These calculated values have been blurred a little, so none is exact

approximate r2SCAN gives the 0 state of the interstitial Co atom in WSe2 (bulk 2H, unpaired electrons: 1) (remark: At the lowest form or the saddle a carrier is only weakly bound, and spreads over much of the supercell) a diffusion barrier (within the (0 0 1) plane) of 1.55 eV.
approximate HSE06 predicts that Ga migration by the vacancy mechanism in C (Fd-3m) (diamond-cubic, on C's site, paired with a vacancy of C, charge -2, unpaired electrons: 1) (remark: r2SCAN's barrier changed by -0.39 eV from the smaller supercell to the larger, so it may not be converged in the cell's size) has a kinetic barrier to long-range diffusion (in all three dimensions) of 8.31 eV.
approximate HSE06 gives La hopping via vacancies in SnO2 (P42/mnm) (rutile, on Sn's site, paired with a vacancy of Sn, charge -5) (remark: The guest and the vacancy have formal charges of one sign, so they may repel, and be kept together only by the definition) a migration barrier (along [0 0 1]) of 3.33 eV.